Properties predicted by machine learning (not first-principles results).

formula, space group, method, result
CoHf3IrMgScZr3, "Cmmm, #65", ML-r2SCAN, plasma frequency 2.64 eV
La2PSc, "Cmcm, #63", ML-r2SCAN, shear modulus 27.2 GPa